{"formula": "YMg6Fe6", "sg": "Immm", "xc": "ML-r²SCAN", "cohesive energy per atom [eV/atom]": 3.14}
{"formula": "Cr2N", "sg": "P4/nmm", "xc": "ML-r²SCAN", "cohesive energy per atom [eV/atom]": 4.34}